Estimated by a model fitted to DFT

compound & theory & remark & ideal work of separation (W_sep) [J/m²] \\
\hline
Hf3Ge2(100) on top of Ca2Ta2O7(100) & estimated r2SCAN+rVV10 & this method failed a lab check: work of separation & 1.85 \\
Pm-3m YMg(100) on Fd-3m SrPd2(100) & estimated r2SCAN+rVV10 & - & 2.77 \\
YPt2(110) on top of CuAu3(110) & estimated r2SCAN+rVV10 & - & 3.31 \\
Os(0001) on top of Y5Ge3(0001) & estimated r2SCAN+rVV10 & - & 3.63 \\
FeNi3(111) on top of Pt2B(0001) & estimated r2SCAN+rVV10 & - & 4.07 \\
R32 Ni3Se2(01-12) on P63/m Nb3S4(10-10) & estimated r2SCAN+rVV10 & - & 1.18 \\
Ta2B(211) on top of Ag(110) & estimated r2SCAN+rVV10 & - & 2.64 \\
PdSi(101) on top of Er(10-10) & estimated r2SCAN+rVV10 & - & 3.46 \\